Estimates, from a fitted model

Columns: ML-estimated energy gap [eV]; ML-estimated room-temperature thermal conductivity [W/(cm K)]; ML-estimated volume modulus [GPa]; ML-estimated Debye characteristic temperature [kelvin]
CsCe$_{2}$AgSe$_{4}$ = 1.65, 0.008, 35, 173
KGa = 0.88, 0.025, 17, 194
Mo$_{3}$C$_{9}$Se$_{22}$ = 1.86, 0.035, 11, 141
BaLu$_{2}$O$_{4}$ = 4.98, 0.025, 130, 359
Ca$_{6}$Ti$_{0.8}$Hf$_{0.2}$O$_{8}$ = 4.60, 0.035, 110, 596
GdH$_{2}$BrO$_{5}$ = 4.95, 0.014, 54, 302
Cs$_{2}$IrSe$_{3}$ = 1.15, 0.009, 20, 130
orthorhombic Li$_{0.02}$Na$_{0.98}$P (P2$_{1}$2$_{1}$2$_{1}$) = 1.49, 0.017, 29, 330
GaV(ReO4)2 = 0.64, 0.045, 220, 517
MnC2(ON)2 = 4.59, 0.037, 47, 344
P3121 Si0.2Ge0.8S2 = 3.35, 0.024, 27, 269
Nb$_{0.04}$Se$_{2}$W$_{0.96}$ = 1.54, 0.24, 50, 229
Li$_{4}$W$_{0.15}$Mo$_{0.85}$O$_{5}$ = 3.38, 0.024, 90, 536
Br$_{0.85}$Cl$_{0.15}$ = 2.06, 0.0067, 7.9, 117
orthorhombic Fe$_{0.4}$Cd$_{0.6}$Te (Cmme) = 1.02, 0.018, 35, 164
Nd1.94Tb0.06O3 = 4.77, 0.028, 140, 362